| Crystal | Method | Remark | n-type barrier height [eV] |
|---|---|---|---|
| P-3m1 Sc2C(10-10) on Cmce Bi2TeO6(010) | ML-r2SCAN+rVV10 with HSE06 band edges | this method failed a lab check | 0.20 |
| Hf3AlN(001)/rhombohedral LaAlO3(11-20) interface | ML-r2SCAN+rVV10 with HSE06 band edges | this method failed a lab check | 0.82 |
| CuSe2(010)/KBr(100) interface | ML-r2SCAN+rVV10 with HSE06 band edges | this method failed a lab check | 3.90 |
| TmAu(110)/Gd2Sn2O7(110) interface | ML-r2SCAN+rVV10 with HSE06 band edges | this method failed a lab check; 4f levels left out | 0.75 |
| Pbam Y4C5(010) on C2/c CaAl4O7(11-1) | ML-r2SCAN+rVV10 with HSE06 band edges | this method failed a lab check | 1.16 |
| HfSi(210)/BaMg2Sb2(10-11) interface, coincidence cell 2 | ML-r2SCAN+rVV10 with HSE06 band edges | this method failed a lab check | 0.54 |
| Zr5Te4(100)/TlCl(110) interface, coincidence cell 2 | ML-r2SCAN+rVV10 with HSE06 band edges | this method failed a lab check | -0.21 |
| cubic La(111)/In2O3(100) interface, coincidence cell 2 | ML-r2SCAN+rVV10 with HSE06 band edges | this method failed a lab check | -0.71 |
| monoclinic MoO2(100)/CaTe(100) interface | ML-r2SCAN+rVV10 with HSE06 band edges | this method failed a lab check | 1.53 |
| FeAl3Si2(001)/SiC(110) (F-43m) interface | ML-r2SCAN+rVV10 with HSE06 band edges | this method failed a lab check | 0.55 |
| PdCoO2(0001)/LaRhO3(110) interface | ML-r2SCAN+rVV10 with HSE06 band edges | this method failed a lab check | 1.04 |
| HfB2(11-20)/LaSF(001) interface | ML-r2SCAN+rVV10 with HSE06 band edges | this method failed a lab check | -0.17 |
| SrPd2(110)/MgCl2(0001) interface | ML-r2SCAN+rVV10 with HSE06 band edges | this method failed a lab check | 1.04 |
| Pt2Si(100)/Bi2Te3(0001) interface | ML-r2SCAN+rVV10 with HSE06 band edges | this method failed a lab check | -0.67 |
| PdCoO2(01-12)/Sr3P2O8(0001) interface | ML-r2SCAN+rVV10 with HSE06 band edges | this method failed a lab check | 5.58 |
| Pnma HfSi(110) on R-3m LaSb5O12(10-14) | ML-r2SCAN+rVV10 with HSE06 band edges | this method failed a lab check | 1.14 |
| Aem2 Ta3S2(010) on R-3c AlF3(10-11) | ML-r2SCAN+rVV10 with HSE06 band edges | this method failed a lab check | 3.11 |
| I41md NbAs(001) on P63/mmc CaNiO3(11-20) | ML-r2SCAN+rVV10 with HSE06 band edges | this method failed a lab check | 0.48 |
| Ag3Sn(001)/ZnSiO3(100) interface | ML-r2SCAN+rVV10 with HSE06 band edges | this method failed a lab check | 2.28 |
| P4/mmm Sr2Nb5O9(001) on R3m InSe(0001) | ML-r2SCAN+rVV10 with HSE06 band edges | this method failed a lab check | -0.18 |
| RuAl(100)/BaI2(001) interface | ML-r2SCAN+rVV10 with HSE06 band edges | this method failed a lab check | 1.14 |
| TiAl3(001)/AlN(10-10) interface | ML-r2SCAN+rVV10 with HSE06 band edges | this method failed a lab check | 2.53 |
| P-6m2 MoP(10-10) on Pnnm FeP2(010) | ML-r2SCAN+rVV10 with HSE06 band edges | this method failed a lab check | 0.22 |
| LiPd(10-11)/ZnIn2O4(110) (Fd-3m) interface | ML-r2SCAN+rVV10 with HSE06 band edges | this method failed a lab check | -0.20 |
| ScAs(100)/AgAlS2(103) interface, coincidence cell 2 | ML-r2SCAN+rVV10 with HSE06 band edges | this method failed a lab check | 1.56 |
| Pnma Pt3Ge2(100) on P4/nmm BaZrN2(001) | ML-r2SCAN+rVV10 with HSE06 band edges | this method failed a lab check | 0.54 |
| Pd(111)/IrP3(100) interface | ML-r2SCAN+rVV10 with HSE06 band edges | this method failed a lab check | 1.09 |
| Ru(0001)/WS2(0001) interface | ML-r2SCAN+rVV10 with HSE06 band edges | this method failed a lab check | 0.64 |
| Pt(100)/AlGaN2(100) [wurtzite (11-20)] interface | ML-r2SCAN+rVV10 with HSE06 band edges | this method failed a lab check | 2.33 |
| YNi2(111)/CuAlS2(110) interface, coincidence cell 2 | ML-r2SCAN+rVV10 with HSE06 band edges | this method failed a lab check | 1.30 |
| Ta(110)/MgBr2(0001) interface | ML-r2SCAN+rVV10 with HSE06 band edges | this method failed a lab check | 1.31 |
| Pnma TiSi(001) on F-43m SiGe(110) | ML-r2SCAN+rVV10 with HSE06 band edges | this method failed a lab check | 0.73 |